an ML model of the study of adsorption in HSE06 (starting from r2SCAN+rVV10's structures) gives the (013) surface of Y6Ag5Sb (Immm) an adsorption energy of O by HSE06 of -2.9 eV. ML-DFT (r2SCAN) gives a (11$\bar{2}$1)-oriented Hf$_2$Ta$_3$N$_6$ surface (P6$_3$/mcm) a surface energy of 2.1 J/m2. ML-r2SCAN+rVV10 predicts that a (101)-oriented LiAlSnTe$_4$ surface (I$\bar{4}$) has a surface energy of 0.5 J/m2. ML-r2SCAN+rVV10 predicts that lithium metasilicate-structured Li$_2$SiO$_3$ (100) with a Sn (100) overlayer (remark: this method failed a lab check) has a work of separation of 0.3 J/m². ML-DFT (r2SCAN) predicts that Ra$_5$Pt$_2$Ti$_2$O$_5$ (P$\bar{3}$m1) has a bulk modulus of 59 GPa. ML-r2SCAN, quasi-harmonic to first order predicts that Ni$_4$Rh$_5$ (I4/mmm) has a mean linear thermal expansion at 300 K by r2SCAN of 10 10⁻⁶/K. ML-DFT (r2SCAN) predicts that ScPd3 on GaSb(110) has an interface energy of 0.2 J/m². ML-r2SCAN with HSE06 band edges gives a Sn dopant on a Si site (Sn$_\text{Si}$) in X1 phase Y$_2$SiO$_5$ (under the most favorable growth conditions for the defect) (remark: further charges may be stable) a formation energy with Fermi level in mid gap of 1.6 eV.